Estimates, from a fitted model

The ML-estimated band gap of Sr$_3$P$_2$(CO$_4$)$_4$ is close to 7.10 eV. The ML-estimated electron affinity of FeSn2As6Ru2 is close to 3.75 eV. The ML-estimated characteristic Debye temperature of SrSi3Ir is close to 330 K. The ML-estimated highest phonon frequency of NaCr(IrO$_3$)$_2$ is close to 687 cm⁻¹. The ML-estimated band gap of Ru$_3$IO$_4$ is close to 0.22 eV. The ML-estimated characteristic Debye temperature of Nb$_3$Au$_{0.26}$Ba$_{0.74}$ is close to 260 K. The ML-estimated characteristic Debye temperature of Ba2NiPO9 is close to 430 K. The ML-estimated ΔH_f of In3O5 is close to -1.9 eV per atom. The ML-estimated thermal conductivity of ZnS$_2$O$_5$ is close to 2.80 W/(m K). The ML-estimated thermal conductivity of AlSe is close to 18.6 W/(m K). The ML-estimated characteristic Debye temperature of BaCo$_2$ is close to 160 K. The ML-estimated ΔH_f of Nb$_3$N$_{1.17}$Pt$_{0.78}$ is close to -0.9 eV per atom.